{"compound": "amorphous Al₂O₃ with a Bi₃Ir metal gate", "method": "ML-r²SCAN", "remark": "a learned potential made the glass", "work of adhesion Wad for rigid separation [J m⁻²]": 0.16}
{"compound": "PdCs₆Ge₂S₈", "space_group": "P1̄, triclinic", "method": "ML-r²SCAN", "hole effective mass [mₑ]": 11.9}